Read every value below as a machine-learned estimate of what the stated method would give, not as a calculation or measurement. Some random noise has been added.

With exchange and correlation described by ML-predicted DFT-r2SCAN, the segregation energy (negative when the best interface site is more stable than a site inside the semiconductor) for Sb at a site normally held by Si at the SiGe(001) face beneath a layer of Mo (remark: an idealized interface) is about -1.1 eV.
Applied to an interstitial N atom at the interface of W (bcc) on Ge(111) (remark: an idealized interface), ML-predicted DFT-r2SCAN gives the segregation energy per dopant atom as -2.2 eV.
At the ML-predicted DFT-r2SCAN level, the segregation energy (best interface site versus semiconductor bulk, negative values favour pile-up) for the H interstitial at the interface between CuSe<sub>2</sub> (relaxed from COD 4105298) and Si(001) (remark: an idealized interface) is -1.01 eV.
ML-predicted DFT-r2SCAN puts the solute segregation energy (energy with the dopant at its preferred interface site less that with it in the semiconductor) for an interstitial Ti atom at the buried interface of TaS<sub>2</sub>-covered Si(001) (remark: an idealized interface) at -3.2 eV.
Turning to one Mn atom in an interstitial position in the interfacial region of TaGe<sub>2</sub>/Si(001) (remark: an idealized interface), the ML-predicted DFT-r2SCAN segregation energy amounts to about -1.8 eV.
The entry for Hf<sub>2</sub>Ga<sub>3</sub> on Ge(111) with S occupying one Ge site at the interface (remark: an idealized interface) records the ML-predicted DFT-r2SCAN segregation energy (final minus initial energy as the dopant leaves the semiconductor interior for the best interface site) as about -3.06 eV.
For Co at an interstitial site at the plane of contact between Tm<sub>0.9</sub>Zn<sub>0.1</sub>O<sub>1.45</sub> and Ge(001) (remark: an idealized interface; a learned potential made the glass), the dopant segregation energy (positive if the dopant prefers the semiconductor interior to every interface site) expected from ML-predicted DFT-r2SCAN is about -3.12 eV.
ML-predicted DFT-r2SCAN puts the segregation energy per atom (most stable interface position minus a position inside the semiconductor) for an interface between CoSi<sub>2</sub> (fluorite type) and SiGe(001) containing substitutional Al on the Si site (remark: an idealized interface) at -0.76 eV.
The value we adopt for the ML-predicted DFT-r2SCAN interface segregation energy of the F_i defect where ZrGe<sub>2</sub> meets Ge(001) (remark: an idealized interface) is about -2.12 eV.
The ML-predicted DFT-r2SCAN dopant segregation energy for the Al-on-Si substitution at the buried interface of Hf<sub>2</sub>Ga-covered SiGe(001) (remark: an idealized interface) is about -0.5 eV.
Density functional theory with ML-predicted DFT-r2SCAN puts the interface segregation energy (lowest-energy interface site minus semiconductor bulk site) for substitutional P located at the SiGe(110)/Re boundary (remark: an idealized interface) at -1.52 eV.
The ML-predicted DFT-r2SCAN prediction for the segregation energy (energy change on moving the dopant from inside the semiconductor to its most stable interface site) of one Pt atom in an interstitial position at the buried interface of Nb-covered SiGe(110) (remark: an idealized interface) is -2.8 eV.
Within ML-predicted DFT-r2SCAN, the interfacial dopant segregation energy for the Zr<sub>3</sub>Ga<sub>2</sub>/Si(001) heterointerface hosting the Ta_i defect (remark: an idealized interface) comes to -2.2 eV.
System: interstitial Fe at the interface of Si(111) with an overlayer of Ni<sub>3</sub>Sb (remark: an idealized interface); functional: ML-predicted DFT-r2SCAN; segregation energy per atom (most stable interface position minus a position inside the semiconductor): -1.56 eV.
The ML-predicted DFT-r2SCAN functional places the segregation energy (minimum dopant energy over interface sites minus its energy within the semiconductor) for the Ni interstitial at the Ge(111) face beneath a layer of Mo<sub>3</sub>Ge (remark: an idealized interface) at -1.71 eV.
In the case of a single vanadium interstitial at the Ge(001) face beneath a layer of Pt<sub>3</sub>Si (remark: an idealized interface), the segregation energy (minimum dopant energy over interface sites minus its energy within the semiconductor) from ML-predicted DFT-r2SCAN is -2.8 eV.
